All values below are estimates from a machine-learned model of what the named method would give, not calculations or measurements. Some random noise has been added.

Evaluating the film-substrate work of separation (including relaxation, with the impurity remaining on the surface where it is more stable) for the In(101)/orthorhombic perovskite-type LaGaO3(120) stack with a sheet density of 2.7e14 O atoms per cm² between the layers (remark: not checked against measurements) with ML-estimated r2SCAN gives 1.08 J/m2.
In this work, the segregation energy (best interface site versus semiconductor bulk, negative values favour pile-up) for one Li atom in an interstitial position at the interface of NbB on Si(111) (remark: an idealized interface) at the ML-estimated r2SCAN level is -0.75 eV.
Going by ML-estimated r2SCAN+rVV10, the relaxed work of separation for a layer of W(110) on a substrate of Si-ended CoSi(111) (FeSi structure) with B at an areal density of 8.0 nm^-2 sandwiched between them (remark: this method has passed no lab check, and failed one on pairs that react) should be 5.0 J/m2.
Q: What is the ML-estimated r2SCAN minimum segregation energy (interface minus semiconductor interior, at the most favourable site) for one Ag atom in an interstitial position sitting between the amorphous Ta0.7La0.3O2.2 film and the Si(001) surface (remark: an idealized interface; a learned potential made the glass)? A: -1.11 eV.
The short answer is that the ML-estimated HSE06 pair binding energy for a complex of Sn at a site normally held by Si and Na at a site normally held by Si at nearest-neighbour separation in silicon (remark: all defects neutral) is 0.6 eV.
Density functional theory with ML-estimated HSE06 puts the neutral binding energy (referenced to the two isolated neutral defects, positive if pairing is favoured) for Ti occupying one Ge site and an interstitial Ni atom in adjacent positions in the Ge (Fd-3m) lattice at 1.7 eV.
Using ML-estimated HSE06, we find that the complex binding energy (sum of the two neutral formation energies minus that of the neutral pair) for a pair of adjacent defects in monolayer MoTe2 comprising the Nb-on-Te substitution and the In_Te substitutional defect is 0.83 eV.
For a system consisting of the Cu_i defect directly beside Bi on the Mg sublattice in rock-salt MgO, the ML-estimated HSE06 defect-pair binding energy (all species neutral, positive for attraction) is 1.1 eV.
The defect-defect binding energy obtained with ML-estimated HSE06 for interstitial Hf with substitutional Zr on the Ga site as its nearest neighbour in Ga2O3 (C2/m) (remark: all defects neutral) is -0.8 eV.
Question: For P occupying one Si site as a nearest neighbour of an extra Fe atom between lattice sites in Si (Fd-3m), what is the binding energy (neutral pair relative to its separate neutral parts, positive if bound) in ML-estimated HSE06? Answer: 0.3 eV.
